Machine-learning estimates, not calculations

[surrogate r2SCAN] HfSiO4 in I41/amd, +5 state of Nb_int, zircon-type: migration barrier = 1.27 eV
[ML-HSE06] silicon, Li_i interstitial next to interstitial Na (remark: shallow levels aren't counted): +2/0 level, VBM-referenced = 0.98 eV
[estimated r2SCAN] SiC in P63mc, Mn interstitial in charge state +2, 4H: migration barrier = 2.88 eV
[ML-estimated HSE06] cubic In2O3, Fe_i defect next to the In monovacancy: binding energy, neutral complex from neutral partners = 4.42 eV
[estimated HSE06] monoclinic HfO2, boron replacing a hafnium atom next to a copper atom at an interstitial site: fixed-charge binding energy for B_Hf(-1) + Cu_i(-1) → B_Hf–Cu_i(-2) = 1.98 eV
[ML-HSE06] anatase TiO2, Hf at a site normally held by Ti immediately neighbouring the Te_O substitutional defect: binding energy (attraction positive) for Hf_Ti(0) + Te_O(+4) → Hf_Ti–Te_O(+4) = -0.02 eV
[estimated HSE06] bulk hexagonal BN, Ge_B substitutional defect immediately neighbouring substitutional S on the N site: binding energy when E_F lies at the conduction band's bottom = 1.41 eV
[estimated HSE06] monoclinic ZrO2, nearest-neighbour pair of one Al atom in place of a host Zr atom and the Ta-on-Zr substitution (remark: shallow levels aren't counted): location of ε(+2/+1) above the valence band edge = 0.4 eV
[surrogate HSE06] wurtzite AlN, nearest-neighbor pair of interstitial potassium and a chlorine atom at an interstitial site: binding energy evaluated at the valence band's top = -0.17 eV
[ML-predicted HSE06] HfZrO4 in Pc, Cd on the Hf site next to an extra, interstitial Zr atom, an ordered alloy: binding energy when E_F lies at mid-gap = 2.49 eV
[ML-estimated HSE06] α-Al2O3, Mg occupying one Al site as a nearest neighbour of Li at a site normally held by Al: charge-conserving binding energy for Li_Al(-1) + Mg_Al(-1) → Li_Al–Mg_Al(-2) = -0.13 eV
[ML-estimated HSE06] α-quartz SiO2, Y on Si's site next to interstitial O: pair binding energy for a Fermi level at the conduction band's bottom = -0.79 eV
[estimated HSE06] fluorite CaF2, Sn_Ca bound to a nearest-neighbour Ca vacancy [0]: hopping barrier for long-range diffusion = 2.06 eV
[estimated r2SCAN] MoS2 in P63/mmc, interstitially diffusing Ba in charge state +2, bulk 2H: migration energy = 1.47 eV
[ML-HSE06] wurtzite GaN in P63mc, interstitial Na with Sn substituting for Ga as its nearest neighbour: Fermi-level-dependent binding energy at the conduction band's bottom = -0.21 eV
[estimated HSE06] zinc-blende SiGe, nearest-neighbor pair of a beryllium atom at an interstitial site and substitutional tin on the silicon sublattice, an ordered alloy: binding energy (positive if they attract) (between neutral defects) = 0.19 eV
[surrogate HSE06] bulk 2H-WS2, complex of a Zn_W substitution and a Zr_W substitution (remark: shallow levels aren't counted): ε(-2/-3) above the valence band maximum = 1.25 eV
[ML-HSE06] InGaZnO4 in P2/m, Ba on In's site next to Hf on In's site, an ordered alloy: binding energy (positive if they attract) (Ba_In(0) + Hf_In(+1) → Ba_In–Hf_In(+1)) = 0.26 eV
[estimated HSE06] zinc-blende ZnS, Cr_i defect immediately neighbouring Ge substituting for Zn (remark: shallow levels aren't counted): +2/+1 ionization level above the VBM = 1.16 eV
[ML-HSE06] zinc-blende GaAs, first-neighbour pair formed by the Ti-on-Ga substitution and the Be interstitial: neutral binding energy = 0.43 eV
[ML-predicted HSE06] CuAu-I ordered InGaAs2 in P-4m2, W_Ga substitutional defect paired with interstitial Cu at nearest-neighbour distance, an ordered alloy (remark: shallow levels aren't counted): +2/+1 thermodynamic level (from VBM) = 0.58 eV
[ML-estimated HSE06] ZrSiO4 in I41/amd, 1NN complex of substitutional Sc on the Si site with Re occupying one Si site: binding energy (positive if they attract) (Re_Si(-1) + Sc_Si(-1) → Re_Si–Sc_Si(-2)) = -0.06 eV
[surrogate HSE06] tetragonal SrTiO3, Sr substituting for Ti in the first coordination shell of W occupying one Sr site: binding energy of the complex formed via Sr_Ti(0) + W_Sr(+4) → Sr_Ti–W_Sr(+4) = 0.31 eV
[ML-predicted HSE06] diamond-cubic Ge in Fd-3m, N on Ge's site next to interstitial F (remark: shallow levels aren't counted): 0/-2 charge-state transition energy above the VBM = 0.75 eV
[surrogate HSE06] WSe2 in P63/mmc, I migration by the interstitial mechanism, bulk 2H, charge +1: diffusion barrier = 1.08 eV
[ML-HSE06] alpha-quartz GeO2 in P3121, substitutional C on the O sublattice paired with a Cr interstitial (remark: shallow levels aren't counted): transition level for 0/-1 relative to the VBM = 5.06 eV
[ML-estimated HSE06] Si2N2O in Cmc21, Fe substituting for Si next to N replacing an O atom: binding energy evaluated at mid-gap = -0.62 eV
[ML-HSE06] wurtzite ZnO, Ti at a site normally held by Zn immediately neighbouring the Mg-on-Zn substitution: binding energy (positive if they attract) (Fermi level at mid-gap) = 0.03 eV
[estimated r2SCAN] Ga2O3 in C2/m, I on interstitial sites carrying total charge -1, β-phase: activation energy for migration = 0.83 eV
[ML-HSE06] rock-salt MgO, Sn at a site normally held by Mg directly beside P substituting for Mg: binding energy of the pair in charge state -2 = 1.74 eV
[estimated HSE06] zinc-blende GaP, Sr in place of one Ga atom next to a H_i interstitial: E_B (neutral) = 2.53 eV
[ML-HSE06] rhombohedral LaAlO3, Cr at an interstitial site and a single B atom replacing Al side by side: binding energy of the pair in charge state -1 = 1 eV